Q: What does ML-r2SCAN give for SrN4 in Pnma?
A: The mean lattice thermal conductivity with one isotope of each element at 300 K by the Boltzmann equation in r2SCAN is 1.97 W/(m K).

Task: estimate the ML-r2SCAN result for crystalline HfC on an amorphous HfSiO$_4$ substrate, with 2 O/nm² at the interface (remark: a learned potential made the glass; this method failed a lab check).
Answer: effective work function 5.67 eV